crystal & space group & theory & static dielectric constant κ \\
\hline
LaZr₂Cr₃Rh₆F₂₁ & C2/c & ML-r²SCAN and r²SCAN+rVV10 & 10 \\
In₂S₅ & C2/m & ML-r²SCAN and r²SCAN+rVV10 & 19 \\
CsNaS & P4/nmm & ML-r²SCAN and r²SCAN+rVV10 & 8 \\
Ba₄Ti₃O₁₀ & I4/mmm & ML-DFT (r2SCAN) & 115 \\
Ca4As2Se & Fd-3m & ML-r²SCAN and r²SCAN+rVV10 & 9 \\
AgGaS₂ & P2/m & ML-r²SCAN and r²SCAN+rVV10 & 10 \\
Ag₂ScVS₄ & P-42m & ML-r²SCAN+U and HSE06 & 8 \\
Sm₄SiAs₃O₁₄ & C2/c & ML-DFT (r2SCAN) & 12 \\
MgZnSe₂ & P3m1 & ML-r²SCAN and r²SCAN+rVV10 & 8 \\
Rb₃Ac₂BiSe₆ & Pmmn & ML-r²SCAN and r²SCAN+rVV10 & 15 \\
C₆H₁₅ClN₃NaO₃ & P31c & ML-r²SCAN and r²SCAN+rVV10 & 4.0 \\
Sr₂ZnSbN & P2₁/m & ML-r²SCAN and r²SCAN+rVV10 & 17 \\